These notes report only estimates from a machine-learned model of what the named methods would give, not calculations or measurements. Some random noise has been added.

We report the surrogate HSE binding energy (neutral pair from neutral constituents, positive if bound) for the complex formed by N at an interstitial site and N at an interstitial site in α-stannous oxide as 1.1 eV.
The segregation energy (final minus initial energy as the dopant leaves the semiconductor interior for the best interface site) that surrogate r²SCAN assigns to substitutional Mg sitting between the hafnium oxide film and the Si₃Ge(001) surface (remark: an idealized interface; a learned potential made the glass) is -1.7 eV.
For the binding energy Eb (energy cost of separating the pair) for neutral defects for the F_i–Hf_i complex in tetragonal STO (I4/mcm), the surrogate HSE value is 3.6 eV.
For a pair made of a substitutional gold impurity and a substitutional selenium impurity in diamond cubic elemental silicon (Fd-3m), the surrogate HSE E_b (neutral pair from neutral constituents, energy cost of separating the pair) is 2.0 eV.
For CuAu(101) on tetragonal zirconia-structured hafnium oxide (101) with N at a coverage of 0.14 ML where the two meet (remark: this method failed a lab check: a work of adhesion's change between two substrates), we find the surrogate r²SCAN+rVV10 relaxed work of separation (impurity left on the energetically preferred surface) to be 1.0 J/m².
We consider a Zr–Mn defect pair (Zr_{Ge}–Mn_{i}) in rutile GeO2, for which the surrogate HSE binding energy (positive if they attract) (between neutral defects) is about 1.10 eV.
We report the surrogate HSE E_bind for neutral defects (energy released on pairing) for Cr on Si's site next to interstitial Mn in zinc-blende SiGe (F-43m, an ordered alloy) as about 2.6 eV.
For a Ni–Au defect pair (Ni<sub>Ge</sub>–Au<sub>i</sub>) in Ge, the pairing energy for neutral pair from neutral constituents (> 0 is attractive) expected from surrogate HSE is 1.01 eV.
With surrogate HSE, the binding energy (positive if they attract) (between neutral defects) for P on O's site next to interstitial W in HfO2 (Pca21) is 4.72 eV.
The predicted incremental binding energy (separate cluster and interstitial minus the combined complex, all neutral) for an interstitial Li atom added to a complex of one vacancy and three N on adjoining lattice sites in diamond cubic silicon, using surrogate HSE, is 2.3 eV.
Note on a complex of the Mo interstitial and a Sn atom occupying a Si lattice site in N2OSi2 (Cmc2_1, orthorhombic): association energy for neutral pair from neutral constituents (isolated defects minus complex) with surrogate HSE is about 0.8 eV.
Question: For interstitial W at the interface of silicon(100) with an overlayer of Rh₂Ge (remark: an idealized interface), what is the dopant segregation energy (positive if the dopant prefers the semiconductor interior to every interface site) in surrogate r²SCAN? Answer: about -2.7 eV.
The value we adopt for the surrogate HSE stepwise interstitial binding energy of the complex formed when an interstitial Zn atom joins a vacancy decorated with two Si on adjacent substitutional sites in germanium (remark: all defects neutral) is about 4.6 eV.
Modelling a hydrogen–cobalt defect pair (H_i–Co_i) in CuAu-I ordered InGaAs2 (ordered arrangement of the alloy atoms) with surrogate HSE, one finds that the pairing energy for neutral defects (positive means attraction) is about 1.9 eV.
